Machine-learning estimates for known or invented materials (not first-principles results):

Zr₂SSi [No. 38] by ML-DFT-r2SCAN → plasma frequency along the direction where it is lowest 2.6 eV
Y₂MnPt₄P₃ [No. 115] by ML-DFT-r2SCAN → plasma frequency along the direction where it is lowest 1.9 eV
Li3MgAl11Pt5 [Immm] by ML-DFT-r2SCAN → plasma frequency along the direction where it is lowest 3.9 eV
Li₃Mg₆In₈Ga₁₈Au [No. 164] by ML-DFT-r2SCAN → plasma frequency along the direction where it is lowest 4.3 eV
Ca2Pt4Ga3Sn [P-4m2] by ML-DFT-r2SCAN → plasma frequency along the direction where it is lowest 3.1 eV
Au₈InAl₂ [No. 12] by ML-DFT-r2SCAN → plasma frequency along the direction where it is lowest 5.4 eV
La₃Ga₁₁Co₁₄Rh₄F₁₄ [No. 127] by ML-DFT-r2SCAN → plasma frequency along the direction where it is lowest 0.1 eV
Zn₂Mg₃Pt₂ [No. 12] by ML-DFT-r2SCAN → plasma frequency along the direction where it is lowest 5.7 eV
Ca2NiMn [Amm2] by ML-DFT-r2SCAN → plasma frequency along the direction where it is lowest 1.9 eV
Zr₃ZnC [No. 63] by ML-DFT-r2SCAN → plasma frequency along the direction where it is lowest 2.0 eV
Mo9Ge [P4/mmm] by ML-DFT-r2SCAN → plasma frequency along the direction where it is lowest 3.6 eV
YAgHf [No. 194] by ML-DFT-r2SCAN → plasma frequency along the direction where it is lowest 2.4 eV
La₁₂Pd₅In [No. 71] by ML-DFT-r2SCAN → plasma frequency along the direction where it is lowest 1.7 eV
Hf2MoB2 [P4/mbm] by ML-DFT-r2SCAN → plasma frequency along the direction where it is lowest 4.1 eV
SrCuIn5 [P4/mmm] by ML-DFT-r2SCAN → plasma frequency along the direction where it is lowest 5.7 eV
Sc₃PSbO [No. 164] by ML-DFT-r2SCAN → plasma frequency along the direction where it is lowest 1.4 eV